A fitted model's guesses for materials that may not exist

AlTi4N3(0001)/CrB4(001) junction by ML-r²SCAN+rVV10 (remark: this method failed a lab check) → W_sep 5.5 J m⁻²
Sm2O2Se(01-11)/cubic C(111) junction, coincidence cell 2 by ML-r²SCAN+rVV10 (remark: this method failed a lab check) → W_sep 2.2 J m⁻²
F-43m TiPtGe(110) on P42/nmc ZrO2(100), fit 2 by ML-r²SCAN+rVV10 (remark: this method failed a lab check) → W_sep 2.1 J m⁻²
YMg(100)/LaYO3(100) junction by ML-r²SCAN+rVV10 (remark: this method failed a lab check) → W_sep 1.6 J m⁻²
Fd-3m Mg2GeO4(110) on Pmn21 Cu2MgSiSe4(010) by ML-r²SCAN+rVV10 (remark: this method failed a lab check) → W_sep 1.0 J m⁻²
monoclinic Al2O3(100)/SrTiO3(110) junction by ML-r²SCAN+rVV10 (remark: this method failed a lab check) → W_sep 0.9 J m⁻²
NbC(100)/MgAl2O4(111) junction, coincidence cell 3 by ML-r²SCAN+rVV10 (remark: this method failed a lab check) → W_sep 2.0 J m⁻²
Fm-3m Rb2O(110) on F-43m AlAs(110) by ML-r²SCAN+rVV10 (remark: this method failed a lab check) → W_sep 1.2 J m⁻²
ThTe(100)/Ag3AsS3(11-20) junction by ML-r²SCAN+rVV10 (remark: this method failed a lab check) → W_sep 3.5 J m⁻²
RbNdS2(10-11)/Cu2ZnSnS4(100) junction, coincidence cell 2 by ML-r²SCAN+rVV10 (remark: this method failed a lab check) → W_sep 0.7 J m⁻²
P-3m1 PdTe2(0001) on I4/mmm TiGa3(001) by ML-r²SCAN+rVV10 (remark: this method failed a lab check) → W_sep 1.7 J m⁻²
NiSb(0001)/Dy2O3(110) junction by ML-r²SCAN+rVV10 (remark: this method failed a lab check) → W_sep 1.7 J m⁻²
SrSnO3(001)/MgAl2O4(110) junction by ML-r²SCAN+rVV10 (remark: this method failed a lab check) → W_sep 2.9 J m⁻²
Ta2B(101)/AlP(110) junction by ML-r²SCAN+rVV10 (remark: this method failed a lab check) → W_sep 2.8 J m⁻²
Pm-3m BaZrO3(110) on R-3m CsICl2(10-11) by ML-r²SCAN+rVV10 (remark: this method failed a lab check) → W_sep 0.7 J m⁻²
Fm-3m PbTe(100) on P63/m LaBr3(10-11) by ML-r²SCAN+rVV10 (remark: this method failed a lab check) → W_sep 0.3 J m⁻²
Im-3m Mo(110) on Pm-3m TaIr3(110), fit 3 by ML-r²SCAN+rVV10 (remark: this method failed a lab check) → W_sep 5.6 J m⁻²
VFeSb(110)/CuGaSe2(110) junction by ML-r²SCAN+rVV10 (remark: this method failed a lab check) → W_sep 1.9 J m⁻²
SnO2(100)/BP(110) junction by ML-r²SCAN+rVV10 (remark: this method failed a lab check) → W_sep 2.6 J m⁻²
Ba2NF(0001)/Ba2SnO4(001) junction by ML-r²SCAN+rVV10 (remark: this method failed a lab check) → W_sep 0.6 J m⁻²
cubic ZnS(100)/Ag2BaGeS4(001) junction, coincidence cell 2 by ML-r²SCAN+rVV10 (remark: this method failed a lab check) → W_sep 1.0 J m⁻²
Fm-3m NaCl(100) on Pm-3m ScAl3(100) by ML-r²SCAN+rVV10 (remark: this method failed a lab check) → W_sep 0.5 J m⁻²
V2AlC(0001)/rhombohedral GeTe(11-20) junction by ML-r²SCAN+rVV10 (remark: this method failed a lab check) → W_sep 3.1 J m⁻²
InP(110)/orthorhombic YTaO4(110) junction by ML-r²SCAN+rVV10 (remark: this method failed a lab check) → W_sep 0.7 J m⁻²